Machine-learning estimates, not calculations

{"compound": "alpha-quartz SiO2", "system": "1NN complex of the N_i defect with interstitial Cu", "method": "ML-HSE06", "energy lowering upon pairing, Cu_i(+1) + N_i(+1) → Cu_i–N_i(+2) [eV]": -0.49}
{"compound": "silicon", "system": "Mn atom at an interstitial site beside substitutional In on the Si sublattice", "method": "surrogate HSE06", "binding energy of the pair in charge state 0 [eV]": 0.71}
{"compound": "corundum (Al2O3)", "system": "pair made of a nitrogen-on-oxygen substitution and interstitial vanadium", "method": "ML-HSE06", "Eb for Fermi level in the middle of the gap (> 0 is attractive) [eV]": 1.95}
{"compound": "wurtzite GaN", "system": "Y on Ga's site next to interstitial Ni", "method": "ML-estimated HSE06", "complex binding energy with E_F at mid-gap [eV]": 0.2}
{"compound": "wurtzite AlN", "system": "Ga substituting for Al next to La on the Al site", "method": "ML-predicted HSE06", "charge-neutral pair binding energy [eV]": 0.02}
{"compound": "4H-SiC", "system": "single Be atom replacing Si with a single Cr interstitial as its nearest neighbour", "method": "estimated HSE06", "remark": "shallow levels aren't counted", "ε(0/-1) above the valence band maximum [eV]": 2.14}
{"compound": "ZnO", "space_group": "P63mc", "system": "B substituting Zn and migrating via a Zn vacancy in the -1 charge state, wurtzite", "method": "ML-r2SCAN", "rate-limiting migration barrier [eV]": 2.03}
{"compound": "monoclinic ZrO2", "system": "Ni_i-O_i pair", "method": "surrogate HSE06", "energy gain upon Ni_i(+2) + O_i(+1) → Ni_i–O_i(+3) [eV]": 0.14}
{"compound": "HfO2", "system": "+3 state of Fe atom at an interstitial site, monoclinic", "method": "ML-estimated r2SCAN", "energy barrier for diffusion (excluding formation) [eV]": 3.29}
{"compound": "bixbyite In2O3", "system": "-4 state of Cd(In) diffusing via V(In)", "method": "ML-predicted r2SCAN", "migration barrier [eV]": 2.14}
{"compound": "beta-Si3N4", "system": "Na interstitial immediately neighbouring a single C atom replacing Si", "method": "ML-estimated HSE06", "binding energy (positive if they attract) (C_Si(-2) + Na_i(-1) → C_Si–Na_i(-3)) [eV]": 2.91}
{"compound": "Sc2O3", "space_group": "Ia-3", "system": "+3 state of As_int, bixbyite", "method": "estimated r2SCAN", "migration barrier [eV]": 1.98}
{"compound": "2H-WSe2", "space_group": "P63/mmc", "system": "one Zr atom in place of a host W atom paired with an interstitial Cu atom at nearest-neighbour distance", "method": "surrogate HSE06", "remark": "shallow levels aren't counted", "transition level above valence band (0/-1) [eV]": 0.17}
{"compound": "cubic CeO2", "system": "Ag_Ce-Te_O complex", "method": "surrogate HSE06", "remark": "shallow levels aren't counted", "+1/-1 level below the conduction band minimum [eV]": 1.76}
{"compound": "InGaZnO4", "space_group": "P2/m", "system": "Sr-on-Zn substitution directly beside substitutional Re on the In site, an ordered alloy", "method": "estimated HSE06", "remark": "shallow levels aren't counted", "thermodynamic +4/+3 level above the valence band [eV]": 1.13}
{"compound": "A-La2O3", "system": "In on La's site next to interstitial Fe", "method": "ML-predicted HSE06", "remark": "shallow levels aren't counted", "E_C − ε(+4/+3) [eV]": 4.38}
{"compound": "3C-GaP", "system": "Cl on P's site next to interstitial Cr", "method": "surrogate HSE06", "remark": "shallow levels aren't counted", "ε(+1/0) above the valence band maximum [eV]": 1.53}
{"compound": "zinc-blende GaAs", "system": "As vacancy in the first coordination shell of a single As atom replacing Ga", "method": "ML-predicted HSE06", "binding energy (positive if they attract) (As_Ga(+1) + v_As(-1) → As_Ga–v_As(0)) [eV]": 1.47}
{"compound": "h-BN", "space_group": "P63/mmc", "system": "vacancy on the N sublattice adjacent to a single Na interstitial", "method": "ML-predicted HSE06", "pair binding energy (v_N(+1) + Na_i(+1) → v_N–Na_i(+2)) [eV]": -0.57}
{"compound": "zircon (ZrSiO4)", "system": "complex of the Cu_i defect and Be occupying one Zr site at nearest-neighbour separation", "method": "surrogate HSE06", "remark": "shallow levels aren't counted", "transition level above valence band (+1/0) [eV]": 1.17}
{"compound": "β-Ga2O3", "system": "Ca_Ga-Mo_Ga complex", "method": "surrogate HSE06", "complex binding energy, Ca_Ga(-1) + Mo_Ga(+1) → Ca_Ga–Mo_Ga(0) [eV]": 0.53}
{"compound": "rutile GeO2", "system": "1NN complex of N at an interstitial site with substitutional Sc on the Ge site", "method": "estimated HSE06", "energy gain upon Sc_Ge(-1) + N_i(+1) → Sc_Ge–N_i(0) [eV]": 0.96}
{"compound": "BeO", "system": "Pt interstitial in the +1 charge state, wurtzite", "method": "ML-predicted r2SCAN", "energy barrier for diffusion (excluding formation) [eV]": 1.1}
{"compound": "zinc-blende GaSb", "space_group": "F-43m", "system": "Te_Sb substitution paired with a hydrogen atom at an interstitial site", "method": "ML-HSE06", "binding energy of the +2 complex [eV]": -0.19}